Surrogate-model predictions

estimated r2SCAN+rVV10 run on NbAs(001) [I4_1md]/ZnV2O6(201) [C2/m] stack (remark: this method failed a lab check: work of separation) finished: work of separation = 3.2 J/m²
estimated r2SCAN+rVV10 run on WN(10-10) [P-6m2]/Au(100) [Fm-3m] stack finished: work of separation = 1.4 J/m²
estimated r2SCAN+rVV10 run on Co2MnSi(110) [Fm-3m]/Rb2ZnCl4(001) [Pnma] stack (remark: this method failed a lab check: work of separation) finished: work of separation = 0.4 J/m²
estimated r2SCAN+rVV10 run on Rh(111) [Fm-3m]/TiH2(101) [I4/mmm] stack finished: work of separation = 3.7 J/m²
estimated r2SCAN+rVV10 run on Ag(100) [Fm-3m]/Ir(110) [Fm-3m] stack finished: work of separation = 3.2 J/m²
estimated r2SCAN+rVV10 run on LaMg3(100) [Fm-3m]/InBO3(10-14) [R-3c] stack (remark: this method failed a lab check: work of separation) finished: work of separation = 2 J/m²
estimated r2SCAN+rVV10 run on Pm-3m Cu3Au(100) on P-3m1 MgO2H2(0001) (remark: this method failed a lab check: work of separation) finished: work of separation = 0.5 J/m²
estimated r2SCAN+rVV10 run on P6/mmm TaB2(0001) on P6/mmm YbSi2(11-20) finished: work of separation = 3.4 J/m²
estimated r2SCAN+rVV10 run on LaCd(100) [Pm-3m]/Co2MnSi(110) [Fm-3m] stack finished: work of separation = 3 J/m²
estimated r2SCAN+rVV10 run on Sb(0001) on Pd2Si(10−11) (Fe2P structure) (remark: this method has passed no lab check, and failed one on pairs that react) finished: work of separation = 1.2 J/m²
estimated r2SCAN+rVV10 run on BaPd(111) [Cmcm]/TiSe2(0001) [P-3m1] stack finished: work of separation = 1.3 J/m²
estimated r2SCAN+rVV10 run on Sr(0001) [P6_3/mmc]/NiAs(10-10) [P6_3/mmc] stack finished: work of separation = 2.3 J/m²
estimated r2SCAN+rVV10 run on Fe(110) on InTaO4(010) (wolframite structure) (remark: this method failed a lab check: a work of adhesion's change between two substrates) finished: work of separation = 2 J/m²
estimated r2SCAN+rVV10 run on PtAs2(100) [Pa-3]/SrHfO3(010) [Pnma] stack finished: work of separation = 1 J/m²
estimated r2SCAN+rVV10 run on Pmmn TaNi3(001) on Pm-3m ThTe(110) finished: work of separation = 2.9 J/m²
estimated r2SCAN+rVV10 run on La(111) bonded to TaN-ended tungsten carbide-type TaN(10−11) (remark: this method has passed no lab check, and failed one on pairs that react) finished: work of separation = 3.2 J/m²
estimated r2SCAN+rVV10 run on VFeSb(100) [F-43m]/PdS2(001) [Pbca] stack finished: work of separation = 1.5 J/m²
estimated r2SCAN+rVV10 run on ThSe(100) [Fm-3m]/ScAl3(111) [Pm-3m] stack finished: work of separation = 1.5 J/m²
estimated r2SCAN+rVV10 run on Cmcm Pd3Te2(010) on I41/amd YSi2(001) finished: work of separation = 2.6 J/m²
estimated r2SCAN+rVV10 run on TaP(001) [I4_1md]/TaON(100) [P2_1/c] stack (remark: this method failed a lab check: work of separation) finished: work of separation = 3.4 J/m²
estimated r2SCAN+rVV10 run on CoSi2(111) [Fm-3m]/BaAgP(0001) [P6_3/mmc] stack (remark: this method failed a lab check: work of separation) finished: work of separation = 1 J/m²
estimated r2SCAN+rVV10 run on FeSn(10-10) [P6/mmm]/IrSi(011) [Pnma] stack finished: work of separation = 2.6 J/m²
estimated r2SCAN+rVV10 run on YAg(111) [Pm-3m]/CaF2(111) [Fm-3m] stack (remark: this method failed a lab check: work of separation) finished: work of separation = 0.7 J/m²
estimated r2SCAN+rVV10 run on Pm-3m RuAl(111) on I-42d CuBSe2(110) (remark: this method failed a lab check: work of separation) finished: work of separation = 2.3 J/m²
estimated r2SCAN+rVV10 run on SrSnO3(010) [Pnma]/ZnSe(110) [F-43m] stack finished: work of separation = 1 J/m²
estimated r2SCAN+rVV10 run on K(100) [Im-3m]/SrRuO3(010) [Pnma] stack finished: work of separation = 2.1 J/m²
estimated r2SCAN+rVV10 run on Fddd TiGe2(010) on P63/mmc Zr2InN(0001) finished: work of separation = 3.5 J/m²
estimated r2SCAN+rVV10 run on Zr5Te4(100) [I4/m]/AuZn(111) [Pm-3m] stack finished: work of separation = 1.3 J/m²
estimated r2SCAN+rVV10 run on ZrMo2(100) [Fd-3m]/NbP(001) [I4_1md] stack finished: work of separation = 4.7 J/m²
estimated r2SCAN+rVV10 run on Hf3AlN(001) [Cmcm]/NaF(100) [Fm-3m] stack (remark: this method failed a lab check: work of separation) finished: work of separation = 0.8 J/m²
estimated r2SCAN+rVV10 run on ScB2(0001) [P6/mmm]/GeO2(10-10) [P3_121] stack (remark: this method failed a lab check: work of separation) finished: work of separation = 4.6 J/m²
estimated r2SCAN+rVV10 run on RuAl(110) on LiF(110) (rock salt structure) (remark: this method failed a lab check: a work of adhesion's change between two substrates) finished: work of separation = 0.7 J/m²